compound, space group, theory, r2SCAN E_g w/o SOC [eV]
LiMg2(CN2)I3, #227, ML-DFT (r2SCAN), 4.43
cadmium zinc beryllium sulfide (Cd4ZnBe3S8), #7, ML-DFT (r2SCAN), 2.75
C6H14Ge3V2O6, #18, ML-DFT (r2SCAN), 2.40
N20H5F5, #2, ML-DFT (r2SCAN), 4.64
Mg3Bi2(PO4)4, #15, ML-DFT (r2SCAN), 4.53
sodium thallium chloride (Na4TlCl5), #79, ML-DFT (r2SCAN), 4.13
SrPb3F8, I4/mmm, ML-DFT (r2SCAN), 5.07
P4H8GeO8, #14, ML-DFT (r2SCAN), 5.78
intermetallic Rb4Pb9, #11, ML-DFT (r2SCAN), 0.63
Li(H3PO4)(H2PO4), P21/c, ML-DFT (r2SCAN), 6.74
C4H20FO4As, I41/a, ML-DFT (r2SCAN), 6.26
Pb3(TaO4)2, #166, ML-DFT (r2SCAN), 3.42
GeIr2Se5, #10, ML-DFT (r2SCAN), 0.85
Cs2Ce(NO3)6, #14, ML-DFT (r2SCAN), 1.94
Rb2SnTe3O12, #166, ML-DFT (r2SCAN), 1.77
BaGeS2, #14, ML-DFT (r2SCAN), 2.06